Pm-3n Mo<sub>3</sub>Si(110)/P6<sub>3</sub>mc AlP(11-20) stack, lattice match 3 / ML-r²SCAN+rVV10 with HSE06 band edges (remark: this method failed a lab check) / electron barrier: 0.9 eV
Ba<sub>2</sub>CaWO<sub>6</sub> (space group C2/m), native Ba interstitial / ML-DD-RSH-CAM (remark: further charges may be stable) / transition level above valence band (+1/0): 5.0 eV
ZrSiTe contact to ZrS<sub>3</sub> monolayer / ML-r²SCAN+rVV10 / unrelaxed work of separation: 0.3 J/m²
Tm<sub>4</sub>Se<sub>3</sub>S<sub>3</sub> (space group I2<sub>1</sub>3) / ML-hybrid DFT (HSE06) / static dielectric constant: 15
BaGa<sub>4</sub>O<sub>7</sub> (space group Pmn2<sub>1</sub>), substitutional Mg impurity at the Ga site / ML-hybrid DFT (HSE06) (remark: further charges may be stable) / transition level above valence band (0/-1): 1.0 eV
Sr<sub>2</sub>MgAu<sub>4</sub>Ag<sub>3</sub> (space group P-4m2) / ML-DFT (r2SCAN) / plasma frequency: 4.9 eV
NaAlW2N4 (space group Pnnm), (100) surface / ML-DFT (r2SCAN) / surface energy: 2.0 J/m2
Ru3Ti on amorphous HfSiO4 / ML-DFT (r2SCAN) (remark: a learned potential made the glass) / unrelaxed work of separation: 1.7 J/m²
SrCa<sub>2</sub>S<sub>3</sub> (space group P-3m1), substitutional Gd impurity at the Ca site, defect formation energy minimized over growth conditions / ML-r²SCAN+rVV10 with HSE06 band edges (remark: further charges may be stable) / formation energy with Fermi level in mid gap: -1.2 eV
β-Al0.25Ga1.75O3/β-Al1.25In0.25Ga0.5O3 on β-Al0.75In0.5Ga0.75O3(001) / an ML model of a dielectric-dependent hybrid with spin–orbit coupling (remark: this method failed a lab check) / hole barrier from the first layer into the second: 0.3 eV
magnesium indium gallium oxide glass (In/(Mg+In+Ga) = 0.37, Ga/(Mg+In+Ga) = 0.09) / ML-DFT (r2SCAN) (remark: a learned potential made the glass) / static dielectric constant: 13
Pt<sub>2</sub>Te<sub>2</sub>S (space group P2<sub>1</sub>/m) / ML-DFT (r2SCAN) / formation energy: -0.3 eV/atom
Sm<sub>2</sub>UO<sub>6</sub> (space group P-3m1) / ML-hybrid DFT (HSE06) (remark: 4f levels left out) / estimated band gap: 3.2 eV
Cs<sub>2</sub>BaCdF<sub>6</sub> (space group Fm-3m) / ML-r²SCAN, quasi-harmonic to first order / mean linear thermal expansion at 300 K by r2SCAN: 15 10⁻⁶/K
Sr6SbP3 (space group P21/m), (001) surface / ML-r²SCAN+rVV10 / surface energy: 0.7 J/m2
MgTaNbO<sub>6</sub> (space group Cm), substitutional F impurity at the O site / ML-hybrid DFT (HSE06) (remark: further charges may be stable) / transition level above valence band (+1/0): 3.9 eV